A fitted model's guesses for real and hypothetical materials (not simulated directly)

Ca3ScO (Pm-3m)
functional: ML-DFT-r2SCAN
compressional wave velocity: 5.72 km s⁻¹